* crystalline HfZrN2/amorphous ZrO2 gate stack: ML-r2SCAN (remark: a learned potential made the glass; this method failed a lab check) effective work function 3.6 eV
* Ag2BeSiS4 (Pmn2_1, No. 31), silver diffusing interstitially, ion charge: 1, path: the easiest: ML-r2SCAN on a learned potential's paths migration energy 0.1 eV
* Sn(101)/monolayer α-In2Se3 (tetrahedral In down) contact: ML-r2SCAN+rVV10 unrelaxed work of adhesion 0.3 J m⁻²
* ScAlGe (Pnma, No. 62), (013) surface plane: ML-r2SCAN surface energy per unit area 1.0 J m⁻²